# Output of a DFT surrogate for known or invented materials (not calculations)

* hexagonal RbBa$_{3}$Sr$_{6}$CePo$_{11}$ (#194): ML-r²SCAN+rVV10 energy separation between the two highest valence bands 0.023 eV
* Dy7AlS5 (C2/m): ML-r²SCAN+rVV10 mean vibrational frequency 173 cm^-1